crystal & symmetry & system & theory & remark & formation energy with Fermi level in mid gap [eV] \\
\hline
C6H11NO4 & C2, monoclinic & missing N atom (v_{N}), growth conditions giving the lowest defect formation energy & ML-r2SCAN+rVV10 with HSE06 band edges & further charges may be stable & 1.9 \\
Ag2SnTe2S & Cmc21, orthorhombic & missing S atom (v_{S}), growth conditions giving the lowest defect formation energy & ML-r2SCAN+rVV10 with HSE06 band edges & further charges may be stable & 0.9 \\